Surrogate-model predictions for real and hypothetical materials

crystal & symmetry & case & functional & diffusion barrier [eV] \\
\hline
hexagonal niobium diboride & P6/mmm & B vacancy diffusion, path: the easiest & ML-r2SCAN on a learned potential's paths & 1.4 \\